Machine-learning estimates, not calculations

[estimated HSE06] α-Al2O3, nearest-neighbour pair of K at an interstitial site and C substituting for Al: binding energy of the -1 complex = 2.17 eV